Neural-network predictions for known or invented materials

Within ML-DFT-PBEsol, LuZr3S3 (space group Cm) is found to have a formation energy of -1.52 eV/atom.
Cd dissolved in Al at 850 K was studied in ML-DFT-r2SCAN, where its free energy of segregation to grain boundaries equals -0.37 eV.
orthorhombic Rb2Bi(BrO3)5 (space group Aem2) was studied in ML-DFT-r2SCAN, where its mean electron effective mass equals 2.9 m_e.
Sc2PdIn2 (space group C2/m) was studied in ML-DFT-HSE06, where its estimated band gap equals 0.00 eV.